These calculated values have been blurred a little, so none is exact

{"compound": "alpha-quartz O2Si", "system": "(As_Si + H_i) complex", "method": "approximate HSE", "binding energy of the complex (EF at the CBM, > 0 is attractive) [eV]": -0.28}
{"compound": "wurtzite AlN", "space_group": "#186", "system": "(Ge_Al + Zr_Al) complex", "method": "approximate HSE", "binding energy of the complex (Ge_Al⁻¹ + Zr_Al⁰ → (Ge_Al-Zr_Al)⁻¹, > 0 is attractive) [eV]": 0.85}
{"compound": "zincblende InP", "space_group": "#216", "system": "(P_In + Si_In) complex", "method": "approximate HSE", "binding energy of the complex (neutral defects, > 0 is attractive) [eV]": 0.51}
{"compound": "Si-I", "system": "(C_i + F_i) complex", "method": "approximate HSE", "binding energy of the complex (C_i⁰ + F_i⁻¹ → (C_i-F_i)⁻¹, > 0 is attractive) [eV]": 2.16}
{"compound": "bixbyite In2O3", "space_group": "Ia-3", "system": "Si on In's site next to Zn on In's site", "method": "approximate HSE", "remark": "the host may rearrange around Si_In–Zn_In(+2); the host may rearrange around Zn_In(+1)", "binding energy of the complex (Fermi level at the host's own trapped hole's level, > 0 is attractive) [eV]": 0.74}
{"compound": "wurtzite GaN", "space_group": "#186", "system": "(Al_Ga + Cd_Ga) complex", "method": "approximate HSE", "binding energy of the complex (EF at midgap, > 0 is attractive) [eV]": 0.23}
{"compound": "beta-Ga2O3", "system": "(Ca_Ga + Zn_Ga) complex", "method": "approximate HSE", "binding energy of the complex (Ca_Ga⁻¹ + Zn_Ga⁻¹ → (Ca_Ga-Zn_Ga)⁻², > 0 is attractive) [eV]": -0.52}
{"compound": "CaF2", "space_group": "#225", "system": "(V_Ca + V_Ca) complex", "method": "approximate HSE", "remark": "v_Ca–v_Ca(-3) may not be converged", "binding energy of the complex (V_Ca⁻² + V_Ca⁻¹ → (V_Ca-V_Ca)⁻³, > 0 is attractive) [eV]": -0.17}
{"compound": "baddeleyite (O2Zr)", "system": "(C_O + Ti_Zr) complex", "method": "approximate HSE", "binding energy of the complex (C_O⁺² + Ti_Zr⁰ → (C_O-Ti_Zr)⁺², > 0 is attractive) [eV]": 1.37}
{"compound": "zinc-blende ZnSe", "space_group": "F-43m", "system": "vacancy of Se next to a vacancy of Zn", "method": "approximate HSE", "binding energy of the complex (V_Se⁺² + V_Zn⁻² → (V_Se-V_Zn)⁰, > 0 is attractive) [eV]": 2.29}
{"compound": "α-SnO", "space_group": "P4/nmm", "system": "F on O's site next to In on Sn's site", "method": "approximate HSE", "binding energy of the complex (neutral defects, > 0 is attractive) [eV]": 0.85}
{"compound": "rutile GeO2", "system": "(F_O + N_O) complex", "method": "approximate HSE", "remark": "F_O–N_O(+6) may not be converged; the host may rearrange around F_O–N_O(+6); N_O(+5) can rearrange into a lower defect; N_O(+5) may not be converged; the host may rearrange around N_O(+5)", "binding energy of the complex (F_O⁺¹ + N_O⁺⁵ → (F_O-N_O)⁺⁶, > 0 is attractive) [eV]": -1.3}
{"compound": "ordered Hf0.5Zr0.5O2", "space_group": "#7", "system": "(N_O + Ti_Hf) complex, alloy in an ordered configuration", "method": "approximate HSE", "binding energy of the complex (N_O⁺³ + Ti_Hf⁰ → (N_O-Ti_Hf)⁺³, > 0 is attractive) [eV]": 0.9}
{"compound": "α-Al2O3", "space_group": "R-3c", "system": "C on O's site next to interstitial H", "method": "approximate HSE", "binding energy of the complex (EF at midgap, > 0 is attractive) [eV]": 3.12}
{"compound": "monoclinic HfO2", "space_group": "#14", "system": "(N_O + Ta_Hf) complex", "method": "approximate HSE", "binding energy of the complex (N_O⁺² + Ta_Hf⁺¹ → (N_O-Ta_Hf)⁺³, > 0 is attractive) [eV]": -0.23}
{"compound": "molybdenite (MoS2)", "space_group": "#194", "system": "(C_S + Se_S) complex", "method": "approximate HSE", "remark": "C_S–Se_S(-1) has its parts in two layers", "binding energy of the complex (C_S⁻¹ + Se_S⁰ → (C_S-Se_S)⁻¹, > 0 is attractive) [eV]": -0.03}